compound & symmetry & system & functional & remark & result \\
\hline
ScIn2Al3O9 & P63cm & temperature: 300 & ML-r²SCAN & - & r2SCAN-BTE orientationally averaged lattice thermal conductivity at 300 K in the isotopically pure limit 12.6 W/(m·K) \\
trigonal CdGe9N10O4 & P312 & - & ML-r²SCAN & - & predicted band gap 2.52 eV \\
Co3Ir2Ge4Zn & P3m1 & (10-10) surface & ML-RPBE & - & OH adsorption energy (RPBE) -0.09 eV \\
Zr & Im-3m & dilute Ga solute & ML-r²SCAN & - & solution energy relative to the elemental solute -0.92 eV \\
hexagonal PbDyBi3Si3O13 & P6_3 & temperature: 300 & ML-r²SCAN & - & r2SCAN-BTE orientationally averaged lattice thermal conductivity at 300 K in the isotopically pure limit 0.99 W/(m·K) \\
Te-Se-Si-Ge glass (29 at.% Se, 18 at.% Si and 16 at.% Ge, balance Te) & - & - & ML-r2SCAN+D3 & a learned potential made the glass & ΔEf -0.11 eV per atom \\
Ta2B on top of ZnO(000-1) & - & - & ML-r2SCAN with HSE06 band edges & this method failed a lab check & electron Schottky barrier 0.08 eV \\
orthorhombic La4Zr3Al15Tl3 & Cmcm & - & ML-r²SCAN & - & bulk modulus K 77 GPa \\
junction between AlxGa1−xP (x = 0.75) and In0.3125Al0.5Ga0.1875P (substrate: GaAs(001)) & - & - & ML-HSE06+SOC & this method failed a lab check & conduction band offset of In0.3125Al0.5Ga0.1875P with respect to Al0.75Ga0.25P 0.25 eV \\
palladium & - & dilute-limit Nb incorporation & ML-r²SCAN & - & solution energy relative to the elemental solute -2.61 eV \\
monoclinic MgSbO3(001) & C2/m & - & ML-r2SCAN+rVV10 & - & surface energy 0.61 J/m² \\
monoclinic SrNi2Te3O8Cl2 & P2_1/c & - & ML-r2SCAN+U & - & effective mass of holes 7.2 mₑ \\
orthorhombic HfNiB & Cmcm & migration of the B interstitial, path: the easiest & ML-r2SCAN on a learned potential's paths & - & migration energy 1.48 eV \\
tetragonal MgCdSi2P4 & I-4 & vanadium on the Mg site & ML-r2SCAN with HSE06 band edges & further charges may be stable & (−/0) level relative to the valence band maximum 2.28 eV \\
junction between Si1−xGex (x = 0.3125) and Si0.46875Ge0.46875Sn0.0625 (substrate: Si(001)) & - & - & ML-HSE06+SOC & this method failed a lab check & valence band offset of Si0.6875Ge0.3125 with respect to Si0.46875Ge0.46875Sn0.0625 -0.38 eV \\
orthorhombic Zn4TeSe3 & Pmm2 & - & ML-r2SCAN+rVV10, without spin-orbit coupling, averaged at 300 K, over all directions & - & avg. mh* 0.48 mₑ \\